ML estimates for possibly hypothetical materials (not simulated directly).

Crystal  Symmetry  Functional  Resistivity ρ at 300 K [micro-ohm cm]
Pt$_{3}$Zn$_{3}$Zr$_{4}$  R-3m  ML-r²SCAN  85